Machine-learning estimates, not calculations

compound; symmetry; case; theory; remark; result
monoclinic HfO2; P21/c; Al on Hf's site next to interstitial Cu; surrogate HSE06; shallow levels aren't counted; transition level above valence band (+1/0) 2.87 eV
molybdenite (molybdenum(IV) sulfide); #194; molybdenum-site boron complexed with molybdenum-site tantalum (B_Mo–Ta_Mo); ML-predicted HSE06; shallow levels aren't counted; transition level above valence band (0/-1) 0.21 eV
gallium(III) arsenide (GaAs); #216; arsenic-vacancy-assisted migration of arsenic-site phosphorus, zinc-blende, q = +3; ML-estimated r2SCAN; -; migration barrier 2.01 eV
alpha-aluminium oxide; #167; aluminum-site titanium complexed with a lithium interstitial defect (Ti_Al–Li_i); ML-estimated HSE06; shallow levels aren't counted; transition level above valence band (+2/+1) 3.57 eV
zinc blende ZnSe; #216; zinc-site silicon complexed with zinc-site silicon (Si_Zn–Si_Zn); surrogate HSE06; -; binding energy (positive if they attract) (Si_Zn(0) + Si_Zn(0) → Si_Zn–Si_Zn(0)) 0.48 eV
diamond (carbon); -; substitutional sulfur complexed with a nitrogen interstitial defect (S_C–N_i); ML-predicted HSE06; -; binding energy (positive if they attract) (Fermi level at mid-gap) 3.43 eV
zinc telluride (ZnTe); #216; Al_i migration, zinc-blende, q = +1; surrogate r2SCAN; -; migration barrier 1.03 eV
hexagonal lanthanum(III) oxide; -; oxygen-site carbon complexed with oxygen-site tellurium (C_O–Te_O); surrogate HSE06; -; binding energy (positive if they attract) (between neutral defects) 1.59 eV
diamond cubic Si; Fd-3m; Sc on Si's site next to interstitial C; surrogate HSE06; -; binding energy (positive if they attract) (between neutral defects) 1.52 eV
alpha-quartz silicon dioxide; -; silicon-site beryllium complexed with a beryllium interstitial defect (Be_Si–Be_i); surrogate HSE06; -; binding energy (positive if they attract) (Be_Si(-2) + Be_i(+2) → Be_Si–Be_i(0)) 4.61 eV
4H-carborundum; -; carbon-site fluorine complexed with silicon-site selenium (F_C–Se_Si); ML-predicted HSE06; shallow levels aren't counted; transition level below conduction band (+2/+1) 1.7 eV
zinc-blende SiGe; F-43m; Ag on Ge's site next to interstitial K, an ordered alloy; surrogate HSE06; -; binding energy (positive if they attract) (between neutral defects) 1.35 eV
zinc blende cadmium(II) telluride; -; cadmium-site niobium complexed with cadmium-site titanium (Nb_Cd–Ti_Cd); ML-HSE06; -; binding energy (positive if they attract) (between neutral defects) -0.03 eV
NiSi; Pnma; La migration by the vacancy mechanism, orthorhombic, on Ni's site, paired with a vacancy of Ni; surrogate r2SCAN; -; migration barrier 2.65 eV
monoclinic zirconium oxide; -; zirconium-site lanthanum complexed with the zirconium self-interstitial (La_Zr–Zr_i); ML-estimated HSE06; shallow levels aren't counted; transition level below conduction band (+3/+2) 1.82 eV
cubic scandium(III) oxide; -; oxygen-site carbon complexed with a potassium interstitial defect (C_O–K_i); estimated HSE06; shallow levels aren't counted; transition level above valence band (0/-1) 3.19 eV
cubic yttrium(III) oxide; -; yttrium-site gallium complexed with a carbon interstitial defect (Ga_Y–C_i); ML-predicted HSE06; shallow levels aren't counted; transition level above valence band (0/-1) 3.8 eV
beta-trisilicon tetranitride; -; nitrogen-site oxygen complexed with silicon-site zirconium (O_N–Zr_Si); ML-HSE06; shallow levels aren't counted; transition level above valence band (+1/-1) 3.73 eV
β-gallia; #12; gallium-site molybdenum complexed with gallium-site zirconium (Mo_Ga–Zr_Ga); ML-estimated HSE06; -; binding energy (positive if they attract) (Mo_Ga(+2) + Zr_Ga(+1) → Mo_Ga–Zr_Ga(+3)) -0.67 eV
hexagonal gallium(III) nitride; -; hydrogen interstitial defect complexed with a sodium interstitial defect (H_i–Na_i); estimated HSE06; -; binding energy (positive if they attract) (Fermi level at mid-gap) -0.22 eV
bixbyite indium sesquioxide; -; oxygen-site carbon complexed with indium-site antimony (C_O–Sb_In); ML-estimated HSE06; shallow levels aren't counted; transition level below conduction band (+1/0) 0.27 eV
2H-aluminium nitride; -; aluminum-site gallium complexed with a hydrogen interstitial defect (Ga_Al–H_i); estimated HSE06; -; binding energy (positive if they attract) (Fermi level at the valence band's top) 0.16 eV
cubic indium(III) phosphide; #216; indium-site zirconium complexed with an iron interstitial defect (Zr_In–Fe_i); estimated HSE06; shallow levels aren't counted; transition level above valence band (+2/+1) 0.63 eV
rutile stannic oxide; -; tin-site titanium complexed with a fluorine interstitial defect (Ti_Sn–F_i); ML-estimated HSE06; -; binding energy (positive if they attract) (Ti_Sn(0) + F_i(-1) → Ti_Sn–F_i(-1)) 0.33 eV